Q: What does ML-r2SCAN give for silicon yttrium aluminum oxynitride glass (Si0.7Y0.2Al0.1O1.637N0.142) (remark: a learned potential made the glass)?
A: The estimated gap with tail states is 4.1 eV.